Estimates from a network trained on simulations for real and hypothetical materials (not simulated directly)

Crystal, Symmetry, Theory, Effective hole mass [m_0]
O4SmZr, No. 88, ML-r2SCAN, 2.9